Calculated results with some random noise added

We ran approximate HSE06 on the In_Hf-Lu_Hf complex in monoclinic HfO2 (remark: the host may rearrange around In_Hf–Lu_Hf(0)) and found that its transition level below conduction band (0/-2) is 4.41 eV.

We ran approximate HSE06 on the B_Al-Be_Al complex in wurtzite AlN and found that its distance of the 0/-1 level below the conduction band is 3.74 eV.

We ran approximate HSE06 on a complex of a tin atom occupying a silicon site and a vacant silicon site in α-quartz SiO2 (remark: Sn_Si–v_Si(0) may not be converged; Sn_Si–v_Si(-1) can rearrange into a lower defect; Sn_Si–v_Si can rearrange into a lower defect) and found that its transition level below conduction band (0/-1) is 4.56 eV.

We ran approximate HSE06 on a complex of a Ga atom occupying an Al site and interstitial Cu in α-Al2O3 and found that its +3/+2 thermodynamic level below the CBM is 6.97 eV.

When beryllium on the gallium site next to a chlorine atom occupying an oxygen site in β-Ga2O3 is calculated with approximate HSE06, the transition level below conduction band (+2/+1) is 3.96 eV.